Calculated results with some random noise added

Compound  System  Functional  Result
monoclinic HfO2  C on O's site next to Mg on Hf's site  approximate HSE06  fixed-charge binding energy for C_O(+2) + Mg_Hf(-2) → C_O–Mg_Hf(0) 1.79 eV
wurtzite GaN  Ge on Ga's site next to Zn on Ga's site  approximate HSE06  binding energy of the neutral pair 2.93 eV
diamond cubic Si  complex of C on the Si site and a C interstitial  approximate HSE06  pair binding energy (C_Si(0) + C_i(0) → C_Si–C_i(0)) 1.71 eV
4H-SiC  magnesium on the silicon site next to substitutional scandium on the silicon sublattice  approximate HSE06  binding energy (positive if they attract) (Mg_Si(0) + Sc_Si(0) → Mg_Si–Sc_Si(0)) 0.19 eV